Estimated by a model fitted to DFT

ML-predicted r²SCAN+rVV10 predicts that orthorhombic RuSb₂(010) covered by hexagonal NbN(101̄0) (remark: this method failed a lab check: work of separation) has a work of separation W_sep of 0.86 J m-2.